Estimated by a model fitted to DFT

Formula, Symmetry, Case, Theory, Remark, Result
indium(III) phosphide (InP), -, As_In–P_In, estimated HSE06 hybrid DFT, -, binding energy (positive if they attract) (between neutral defects) 0.57 eV
quartz-type germania, -, Te_O–Co_i, ML-HSE06 hybrid DFT, -, binding energy (positive if they attract) (Te_O(+1) + Co_i(+2) → Te_O–Co_i(+3)) -0.46 eV
h-boron nitride, "P6_3/mmc, no. 194", Al_B–Li_B, ML-HSE06 hybrid DFT, -, binding energy (positive if they attract) (Al_B(0) + Li_B(+1) → Al_B–Li_B(+1)) 1.12 eV
silicon (Si), -, S_Si–Cu_i, ML-estimated HSE06 hybrid DFT, -, binding energy (positive if they attract) (Fermi level at mid-gap) 0.6 eV
cubic diamond (carbon), -, Mg_C–Pd_C, surrogate HSE06 hybrid DFT, shallow levels aren't counted, transition level above valence band (0/-1) 3.42 eV
β-silicon nitride, -, Y_Si–Be_i, ML-estimated HSE06 hybrid DFT, -, binding energy (positive if they attract) (between neutral defects) 3.41 eV
molybdenum disulphide (MoS2), "P6_3/mmc, no. 194", "W interstitial migration, bulk 2H, charge state +3", surrogate r2SCAN meta-GGA, -, migration barrier 1.55 eV
4H-silicon carbide, -, Al_C–Sb_C, estimated HSE06 hybrid DFT, shallow levels aren't counted, transition level above valence band (+1/0) 1.33 eV
bromellite (beryllia), -, Mo_Be–Li_i, ML-predicted HSE06 hybrid DFT, -, binding energy (positive if they attract) (Mo_Be(0) + Li_i(+1) → Mo_Be–Li_i(+1)) 0.45 eV
HfZrO4, Pc, "La on Hf's site next to Mn on Hf's site, an ordered alloy", estimated HSE06 hybrid DFT, shallow levels aren't counted, transition level below conduction band (+2/+1) 4.99 eV
β-gallium(III) oxide, -, Cu_Ga–Si_O, ML-estimated HSE06 hybrid DFT, -, binding energy (positive if they attract) (Cu_Ga(-1) + Si_O(+1) → Cu_Ga–Si_O(0)) 2.88 eV
alpha-Al2O3, R-3c, C on Al's site next to Ta on Al's site, ML-estimated HSE06 hybrid DFT, -, binding energy (positive if they attract) (Fermi level at the valence band's top) -0.3 eV